crystal, space group, functional, maximum plasma energy ħω_p [eV]
monoclinic Ir2La3Al2, #12, ML-DFT-r2SCAN, 3.39
tetragonal In3TaZr5Mg2Si, #123, ML-DFT-r2SCAN, 3.12
monoclinic Al9Ni11, #12, ML-DFT-r2SCAN, 4.39
orthorhombic TaSr2Sb3, #69, ML-r²SCAN+rVV10, 2.93
tetragonal ZnGa2Hf, #123, ML-DFT-r2SCAN, 6.60
monoclinic ZrCuMg14, #6, ML-DFT-r2SCAN, 4.08
hexagonal Pd2Al6Mg3La18, #189, ML-DFT-r2SCAN, 1.90
orthorhombic MgNi3, #44, ML-DFT-r2SCAN, 5.16
orthorhombic Pt3SnNi2Ti3, #63, ML-DFT-r2SCAN, 3.14
monoclinic ZnV8C4, #12, ML-DFT-r2SCAN, 2.65
orthorhombic Ir4La11Si9, #65, ML-DFT-r2SCAN, 2.83
orthorhombic NbSr2Sb3, #69, ML-DFT-r2SCAN, 2.74
monoclinic Al2Pd8Si, #12, ML-DFT-r2SCAN, 5.21
Mg6Zn7Ga4Cu, Pmmn, ML-DFT-r2SCAN, 6.67
Mg2FeHf3As4, P-4m2, ML-DFT-r2SCAN, 2.93
rhombohedral Ga3Al6Mn4TiMg4, #166, ML-DFT-r2SCAN, 3.37
tetragonal Al2Au2Ac, #129, ML-DFT-r2SCAN, 5.26
Zn2Al2Sn, I4/mmm, ML-DFT-r2SCAN, 9.19
monoclinic In3Au2K2, #12, ML-DFT-r2SCAN, 4.68
tetragonal Al5Sc3Y5La, #123, ML-DFT-r2SCAN, 2.53
orthorhombic Ca3Cu8P4Pt16N8, #25, ML-DFT-r2SCAN, 3.90
ZrRuRhGa, Pmmm, ML-DFT-r2SCAN, 2.88
monoclinic La14GeAs3Ru, #12, ML-DFT-r2SCAN, 1.88
tetragonal Os4TaSc5, #123, ML-DFT-r2SCAN, 6.10
Ac2Ni4Sn3Bi, P-4m2, ML-DFT-r2SCAN, 4.41
YAgAu2Sn2, P-3m1, ML-DFT-r2SCAN, 5.38
Y4CNF2, Amm2, ML-DFT-r2SCAN, 4.02
Mn3Ni4In, R-3m, ML-DFT-r2SCAN, 5.98
triclinic AgCu7, #2, ML-DFT-r2SCAN, 8.65
rhombohedral GaMoBa2, #160, ML-r²SCAN+rVV10, 2.50
rhombohedral Sm3Y8SbTe4, #166, ML-r²SCAN+rVV10, 2.37
tetragonal Ga4Au3AgMg2, #107, ML-DFT-r2SCAN, 7.16